Estimates for ideal, clean interfaces

Task: estimate the ML-predicted r²SCAN+rVV10 result for an Ir(100) (Fm3̄m)/VRh₃(111) (Pm3̄m) stack.
Answer: ideal work of separation (W_sep) 5.61 J/m²

Task: estimate the ML-predicted r²SCAN+rVV10 result for P21/c MoO2(010) on Fm-3m NdS(100).
Answer: ideal work of separation (W_sep) 1.86 J/m²

Task: estimate the ML-predicted r²SCAN+rVV10 result for a SrNb₄O₆(001) (P4/mmm)/ZrRu(100) (Pm3̄m) stack.
Answer: ideal work of separation (W_sep) 2.3 J/m²

Task: estimate the ML-predicted r²SCAN+rVV10 result for a CoSi₂(110) (Fm3̄m)/PtO₂(010) (Pnnm) stack (remark: this method failed a lab check: work of separation).
Answer: ideal work of separation (W_sep) 4.24 J/m²

Q: What does ML-predicted r²SCAN+rVV10 give for an InF₃(101̄4) (R3̄c)/LiCl(100) (Fm3̄m) stack?
A: The ideal work of separation (W_sep) is 0.68 J/m².

Q: What does ML-predicted r²SCAN+rVV10 give for a MoP(101̄1) (P6̄m2)/RbNdSe₂(0001) (R3̄m) stack (remark: this method failed a lab check: work of separation)?
A: The ideal work of separation (W_sep) is 0.43 J/m².

Task: estimate the ML-predicted r²SCAN+rVV10 result for a Zr₅Te₄(100) (I4/m)/HfTe₂(0001) (P3̄m1) stack.
Answer: ideal work of separation (W_sep) 0.3 J/m²

Q: What does ML-predicted r²SCAN+rVV10 give for F-43m CuCl(110) on Pn-3m Ag2O(110)?
A: The ideal work of separation (W_sep) is 0.65 J/m².

Task: estimate the ML-predicted r²SCAN+rVV10 result for a FePt(101) (P4/mmm)/Sr₂Si(100) (Pnma) stack (remark: this method failed a lab check: work of separation).
Answer: ideal work of separation (W_sep) 1.29 J/m²

Q: What does ML-predicted r²SCAN+rVV10 give for Pm-3m PrMg(110) on Pnma SrGd2O4(001) (remark: this method failed a lab check: work of separation)?
A: The ideal work of separation (W_sep) is 1.48 J/m².

Q: What does ML-predicted r²SCAN+rVV10 give for I41md NbP(103) on R-3m KLaO2(0001) (remark: this method failed a lab check: work of separation)?
A: The ideal work of separation (W_sep) is 0.46 J/m².

Task: estimate the ML-predicted r²SCAN+rVV10 result for a Ta₂N(0001) (P3̄1m)/Mo(100) (Im3̄m) stack.
Answer: ideal work of separation (W_sep) 5.56 J/m²

Task: estimate the ML-predicted r²SCAN+rVV10 result for Pm-3m Sr3BiN(110) on F-43m SiC(110).
Answer: ideal work of separation (W_sep) 1.98 J/m²

Q: What does ML-predicted r²SCAN+rVV10 give for a TiGa₃(112) (I4/mmm)/IrO₂(100) (P4₂/mnm) stack?
A: The ideal work of separation (W_sep) is 3.69 J/m².

Task: estimate the ML-predicted r²SCAN+rVV10 result for an AuZn(100) (Pm3̄m)/Nb₃Ge(100) (Pm3̄n) stack.
Answer: ideal work of separation (W_sep) 3.52 J/m²

Task: estimate the ML-predicted r²SCAN+rVV10 result for Cc Cu2GeSe3(010) on Fd-3m Bi2Sn2O7(110).
Answer: ideal work of separation (W_sep) 0.75 J/m²

Q: What does ML-predicted r²SCAN+rVV10 give for an InSe(0001) (R3m)/HfO₂(111) (Fm3̄m) stack?
A: The ideal work of separation (W_sep) is 0.27 J/m².

Q: What does ML-predicted r²SCAN+rVV10 give for a Tc(0001) (P6₃/mmc)/LaSn₃(111) (Pm3̄m) stack?
A: The ideal work of separation (W_sep) is 2.84 J/m².

Q: What does ML-predicted r²SCAN+rVV10 give for a Ti₂InN(0001) (P6₃/mmc)/CaGeN₂(110) (I4̄2d) stack (remark: this method failed a lab check: work of separation)?
A: The ideal work of separation (W_sep) is 3.11 J/m².

Task: estimate the ML-predicted r²SCAN+rVV10 result for a Ni(100) (Fm3̄m)/Ta(110) (Im3̄m) stack.
Answer: ideal work of separation (W_sep) 5.23 J/m²

Q: What does ML-predicted r²SCAN+rVV10 give for a Co₂FeAl(110) (Fm3̄m)/Mg₂Ge(110) (Fm3̄m) stack (remark: this method failed a lab check: work of separation)?
A: The ideal work of separation (W_sep) is 2.33 J/m².

Task: estimate the ML-predicted r²SCAN+rVV10 result for P-62m Pd2Si(0001) on Imma Ca3GeO(110) (remark: this method failed a lab check: work of separation).
Answer: ideal work of separation (W_sep) 2.2 J/m²

Task: estimate the ML-predicted r²SCAN+rVV10 result for a ZrAl₃(001) (I4/mmm)/MoSe₂(0001) (P6₃/mmc) stack (remark: this method failed a lab check: work of separation).
Answer: ideal work of separation (W_sep) 0.55 J/m²

Task: estimate the ML-predicted r²SCAN+rVV10 result for a Mg₂GeO₄(111) (Fd3̄m)/ZnSe(110) (F4̄3m) stack.
Answer: ideal work of separation (W_sep) 1.28 J/m²